Rough figures, taken from calculations and perturbed at random

approximate HSE gives the S–O complex (S_P–O_P) in zinc blende InP (space group F-43m) (remark: the host may rearrange around O_P–S_P(0)) a (0/2+) level relative to the valence band maximum of 0.6 eV.
approximate HSE predicts that O migration by the vacancy mechanism in SiC (space group P63mc) (4H, on C's site, paired with a vacancy of C, charge +2) has an energy barrier for migration within the (0 0 1) plane of 4.61 eV.
approximate HSE gives N substituting for O in theta-Al₂O₃ a (+/2+) level relative to the valence band maximum of -0.05 eV.
approximate HSE gives the Mg–C complex (Mg_Zr–C_O) in baddeleyite (ZrO₂) a (4−/2−) level relative to the valence band maximum of 3.14 eV.